Machine-learning estimates

Compound & Method & Remark & Predicted E$_{Tauc}$ [eV] \\
\hline
melt-quenched amorphous (La$_{2}$O$_{3}$)$_{0.333}$(TiO$_{2}$)$_{0.467}$(BaO)$_{0.2}$ & ML-r2SCAN with HSE06's shift & a learned potential made the glass; this method failed a lab check & 4.73 \\